According to ML-r²SCAN, orthorhombic Co3ThY5C6 [Imm2, orthorhombic] has an atomisation energy per atom including spin-orbit effects of 6.07 eV atom⁻¹.
At the ML-r²SCAN level, Ti3PbO [Cmcm] shows a reflectance at 550 nm of 51.3 %.
At the ML-r²SCAN+rVV10 level, CuAlSe2(110) deposited on TeO2(101) shows an interfacial dipole energy of 0.91 eV.
At the ML-r²SCAN+U shifted to the HSE06 gap level, monoclinic CoLiFr2F6 [C2/m, monoclinic] shows a refractive index n (λ → ∞) of 1.567.